ML estimates for real and hypothetical materials:

Formula & Symmetry & Theory & Resistivity scaling figure of merit ρλ for the best axis [×10⁻¹⁶ Ω m²] \\
\hline
Ag2 La1 Pt2 & C2/m & ML-r2SCAN & 15.3 \\
LuTi2Si & Cm & ML-r2SCAN & 26.0 \\
Fe1 Mn3 Pd4 & Cmmm & ML-r2SCAN & 16.7 \\
Al2 Pd4 Sc1 Y1 & Cm & ML-r2SCAN & 10.3 \\
Ca3Mg2Sc8Ti12Se40 & R3m & ML-r2SCAN & 106 \\
Cu3 La1 Ni2 & Cmcm & ML-r2SCAN & 15.9 \\
Ge1 Sn4 Zn2 Zr1 & P4/mmm & ML-r2SCAN & 13.0 \\
Ga2 Rh7 Sr3 & R-3m & ML-r2SCAN & 19.9 \\